Machine-learning estimates, not calculations

GaP(100) with an YI₃(0001) overlayer | ML-predicted r2SCAN+rVV10 | work of separation 0.27 J/m²
Te₂O₅(101̄) with a hexagonal YSi₂(112̄0) overlayer | ML-predicted r2SCAN+rVV10 (remark: this method failed a lab check: work of separation) | work of separation 2.79 J/m²
MoSe₂(0001) with a Cu(110) overlayer | ML-predicted r2SCAN+rVV10 (remark: this method failed a lab check: work of separation) | work of separation 1.11 J/m²
BaSnF₆(112̄0) with a hexagonal Co(0001) overlayer | ML-predicted r2SCAN+rVV10 (remark: this method failed a lab check: work of separation) | work of separation 0.37 J/m²
CuInO₂(011̄2) with a Sm(0001) overlayer | ML-predicted r2SCAN+rVV10 (remark: this method failed a lab check: work of separation) | work of separation 3.03 J/m²
YSe(100) with a ScRh₃(100) overlayer | ML-predicted r2SCAN+rVV10 | work of separation 3.11 J/m²
SrBiO₃(010) with a B₆As(101̄1) overlayer | ML-predicted r2SCAN+rVV10 | work of separation 3.37 J/m²
TbTe(100) with a HfH₂(112) overlayer | ML-predicted r2SCAN+rVV10 | work of separation 1.3 J/m²
Ba₂NF(101̄4) with a CuTe(001) overlayer | ML-predicted r2SCAN+rVV10 (remark: this method failed a lab check: work of separation) | work of separation 0.7 J/m²
P6/mmm NbAu2(11-20) on P-6m2 WC(11-20) | ML-predicted r2SCAN+rVV10 | work of separation 4.36 J/m²
t-HfO₂(100) with a NbFeSb(110) overlayer | ML-predicted r2SCAN+rVV10 | work of separation 1.56 J/m²
ScSb(100) with a V₂AlC(101̄0) overlayer | ML-predicted r2SCAN+rVV10 | work of separation 1.21 J/m²